Ni(111) on CaMoO4(112) (scheelite structure) by ML-r²SCAN+rVV10 (remark: this method failed a lab check) → work of adhesion W_ad (at most 2γ_metal) 0.97 J m⁻²